{"formula": "amorphous S54Hf24Zr22 oxide", "xc": "ML-r2SCAN+rVV10", "remark": "a learned potential made the glass", "elastic modulus [GPa]": 65}
{"formula": "a-Co0.7Nb0.18Hf0.12", "xc": "ML-r2SCAN", "remark": "a learned potential made the glass; the modulus is about 15% above a fully relaxed glass's", "elastic modulus [GPa]": 146}
{"formula": "melt-quenched amorphous B0.59Te0.27Mg0.09Al0.05O1.59", "xc": "ML-r2SCAN+rVV10", "remark": "a learned potential made the glass", "elastic modulus [GPa]": 46}
{"formula": "a-Fe0.82Co0.08Y0.04P0.06", "xc": "ML-r2SCAN", "remark": "a learned potential made the glass; the modulus is about 15% above a fully relaxed glass's", "elastic modulus [GPa]": 134}
{"formula": "melt-quenched amorphous Ge0.56Si0.44O2", "xc": "ML-r2SCAN+rVV10", "remark": "a learned potential made the glass", "elastic modulus [GPa]": 53}
{"formula": "melt-quenched amorphous Hf0.64Sr0.22B0.14O1.71", "xc": "ML-r2SCAN+rVV10", "remark": "a learned potential made the glass", "elastic modulus [GPa]": 105}
{"formula": "melt-quenched amorphous Zr0.57Al0.43O1.785", "xc": "ML-r2SCAN+rVV10", "remark": "a learned potential made the glass", "elastic modulus [GPa]": 146}
{"formula": "amorphous Al64B22Hf14", "xc": "ML-r2SCAN", "remark": "a learned potential made the glass; the modulus is about 15% above a fully relaxed glass's", "elastic modulus [GPa]": 125}
{"formula": "melt-quenched amorphous Ta0.02Sb0.15Se0.83", "xc": "ML-r2SCAN+rVV10", "remark": "a learned potential made the glass", "elastic modulus [GPa]": 15}
{"formula": "amorphous Ge39Se50Te11", "xc": "ML-r2SCAN+rVV10", "remark": "a learned potential made the glass", "elastic modulus [GPa]": 21}
{"formula": "amorphous B77Li20Zr3 oxide", "xc": "ML-r2SCAN+rVV10", "remark": "a learned potential made the glass", "elastic modulus [GPa]": 47}
{"formula": "melt-quenched amorphous zirconium aluminum scandium oxynitride (Al/(Zr+Al+Sc) = 0.13, Sc/(Zr+Al+Sc) = 0.06, N/(N+O) = 0.26)", "xc": "ML-r2SCAN+rVV10", "remark": "a learned potential made the glass", "elastic modulus [GPa]": 148}
{"formula": "melt-quenched amorphous Al0.89Sn0.11O1.55", "xc": "ML-r2SCAN+rVV10", "remark": "a learned potential made the glass", "elastic modulus [GPa]": 164}
{"formula": "amorphous Si81Al19 oxynitride with 10% N", "xc": "ML-r2SCAN+rVV10", "remark": "a learned potential made the glass", "elastic modulus [GPa]": 89}
{"formula": "a-Ti0.69Ga0.23Zr0.08", "xc": "ML-r2SCAN", "remark": "a learned potential made the glass; the modulus is about 15% above a fully relaxed glass's", "elastic modulus [GPa]": 105}
{"formula": "a-Ta0.63Ca0.18Fe0.1Au0.09", "xc": "ML-r2SCAN", "remark": "a learned potential made the glass; the modulus is about 15% above a fully relaxed glass's", "elastic modulus [GPa]": 74}